Sr3O2F2 [R-3m] by ML-r²SCAN -> mh* 8 m_e
Ca4PCl5 [C2/m] by ML-r2SCAN+rVV10 -> mh* 1.1 m_e
Mg6Sc3Ru8Rh10 [C2/m] by ML-r²SCAN -> plasma energy ħω_p 3.4 eV
Bi16O16(TeO3)7(SeO3) [P1], (1 0 0) slab by ML-r²SCAN -> surface energy γ 0.4 J m-2
LiInSiS4 [Imma] by ML-r2SCAN+rVV10 -> E_form -0.9 eV per atom
amorphous Zn45Ge35Si10W10 oxide by ML-r²SCAN (remark: a learned potential made the glass) -> low-frequency dielectric constant 10
monolayer ZrS2 on Rh(111) by ML-r2SCAN+rVV10 -> unrelaxed interfacial cleavage energy 1.9 J m-2
TiPdSn2Si2 [F222] by ML-r²SCAN -> shear modulus 45 GPa